Q: What does ML-r²SCAN+rVV10 give for Ca3 Pd1 Pt8 [R3m]?
A: The shear modulus G is 73 GPa.

Q: What does ML-r2SCAN meta-GGA give for Sr3La3CdRuO10 [Cc]?
A: The shear modulus G is 46 GPa.

Task: estimate the ML-r2SCAN meta-GGA result for Ge2 Ir1 Sc3 Si3 [I-4m2].
Answer: shear modulus G 63 GPa

Q: What does ML-r2SCAN meta-GGA give for Mg2 Pt23 Ti3 [Pmmm]?
A: The shear modulus G is 95 GPa.